# Neural-network predictions (not simulated directly)

* junction between ZnSe and GaP0.1875As0.8125 on GaAs(001): ML-HSE06 + SOC (remark: this method failed a lab check) hole barrier from the first layer into the second -0.84 eV
* PrY3Te6 (space group R-3m), Te migration by the interstitial mechanism, path: the easiest: ML-r2SCAN+rVV10 on a learned potential's paths migration barrier 0.56 eV